Estimates, from a fitted model

For each compound: ML-estimated bulk modulus [GPa]; ML-estimated elastic modulus [gigapascals]; ML-estimated linear thermal expansion coefficient [10⁻⁶ K⁻¹]
EuMoS3 is 80, 100, 11
Ba2O6RuZn is 134, 130, 13
Pt2.79W10.21 is 347, 350, 6.0
In2Ti2S7 is 43.5, 56, 13
Cd2Ge3N is 73, 80, 11
NaZr2V3O12 is 72, 90, 4.1
Sr3Ho2Al6H30 is 43.7, 80, 13
SrLiZn2F7 is 64, 68, 15
Ga7P3 is 63, 100, 13
Tb2B5F21 is 32.2, 45, 16
NdNiIn0.9Pb0.1 is 79, 80, 15
Sm2BaGa2O7 is 142, 180, 10
Hf5Ga1.76Pb1.24 (space group P6_3/mcm) is 116, 150, 10
P12Se is 19.8, 40, 12
HoCr2O4 is 177, 210, 7.3
Ni0.3Ge0.7 is 124, 140, 15